Machine-learning estimates, not calculations

compound & functional & remark & interfacial work of separation [J m⁻²] \\
\hline
cubic Fe(110) on top of hexagonal InGaO3(10-10) & estimated r2SCAN+rVV10 & this method failed a lab check: work of separation & 2.1 \\
rhombohedral CuRhO2(11-20) on top of hexagonal BeO(10-10) & estimated r2SCAN+rVV10 & - & 1.2 \\
R-3m Pt2Te3(0001) on Cmcm AgCuS(001) & estimated r2SCAN+rVV10 & this method failed a lab check: work of separation & 0.6 \\
bcc V(110) on top of tetragonal Nb5Te4(100) & estimated r2SCAN+rVV10 & - & 2.2 \\
cubic HoTl(110) on top of cubic BaNbO3(100) & estimated r2SCAN+rVV10 & - & 2.4 \\
cubic Laves phase ScNi2(110) on top of tetragonal Pt3Ge(112) & estimated r2SCAN+rVV10 & - & 4.4 \\
W(110) deposited on HfN(001) & estimated r2SCAN+rVV10 & this method has passed no lab check, and failed one on pairs that react & 3.8 \\
orthorhombic CrB(010) on top of orthorhombic OsP2(010) & estimated r2SCAN+rVV10 & this method failed a lab check: work of separation & 3.8 \\
anti-ThCr2Si2-type Gd2BiO2(001) on top of hexagonal WS2(0001) & estimated r2SCAN+rVV10 & this method failed a lab check: work of separation & 1.9 \\
orthorhombic Pd2B(101) on top of tetragonal Ti2N(110) & estimated r2SCAN+rVV10 & - & 4.4 \\
hexagonal Nb3Te4(10-10) on top of rhombohedral Bi3Se4(0001) & estimated r2SCAN+rVV10 & - & 1.1 \\
rhombohedral NiS(11-20) on top of hexagonal AcCl3(10-10) & estimated r2SCAN+rVV10 & this method failed a lab check: work of separation & 0.3 \\